Estimates for ideal, clean interfaces

compound	functional	remark	interfacial work of separation [J/m^2]
rhombohedral RbErS₂(0001) covered by tetragonal NbAs(001)	ML-r²SCAN+rVV10	this method failed a lab check: work of separation	0.3
Fm-3m Ir(111) on P-3m1 Er2O2Se(0001)	ML-r²SCAN+rVV10	this method failed a lab check: work of separation	1.56
TaN(112̄0) [P6̄2m] covered by hexagonal WC(101̄0)	ML-r²SCAN+rVV10	-	3.14
tetragonal AgAlSe₂(103) covered by fcc Pt(100)	ML-r²SCAN+rVV10	this method failed a lab check: work of separation	2.34